# Neural-network predictions for real and hypothetical materials (not simulated directly)

With ML-r2SCAN + spin-orbit coupling, we obtain for SrGe₂O₅ (P1̄, No. 2) a r2SCAN gap with the coupling of 3.2 eV.